Machine-learning estimates, not calculations

A manganese interstitial paired with a sodium interstitial in monoclinic hafnium oxide was studied in surrogate DFT-HSE06, where its complex binding energy (Mn$_{\mathrm{i}}^{-}$ + Na$_{\mathrm{i}}^{-}$ → (Mn$_{\mathrm{i}}$–Na$_{\mathrm{i}}$)$^{2-}$, positive = bound) equals 0.39 eV.